A fitted model's guesses for possibly hypothetical materials

## Ti2ReAl in Pmma
ML-r²SCAN results
estimated band-gap energy: 0.00 eV

## Sr3Y2Si3 in Pc
ML-r²SCAN results
estimated band-gap energy: 0.00 eV

## Ba$_3$BiPt$_8$ in #160
ML-r²SCAN results
estimated band-gap energy: 0.00 eV

## PSe in #194
ML-optB86b-vdW results
estimated band-gap energy: 0.00 eV

## AlSeY$_3$ in #12
ML-r²SCAN results
estimated band-gap energy: 0.00 eV

## AgCd$_2$InSe$_4$ in #65
ML-r²SCAN+rVV10 results
estimated band-gap energy: 0.00 eV

## PrPtSn in #216
ML-r²SCAN results
remark: 4f levels left out
estimated band-gap energy: 0.00 eV

## MgN$_3$ScTi in #9
ML-r²SCAN results
estimated band-gap energy: 1.26 eV

## K3Mg2O4 in Cmcm
ML-r²SCAN+U results
estimated band-gap energy: 0.49 eV

## Cu$_3$La$_4$Nb in #6
ML-r²SCAN+rVV10 results
estimated band-gap energy: 0.00 eV

## PdS$_5$Y$_7$ in #63
ML-r²SCAN results
estimated band-gap energy: 0.00 eV

## IrICl₂ in P1̄, #2
ML-r²SCAN+rVV10 results
estimated band-gap energy: 1.63 eV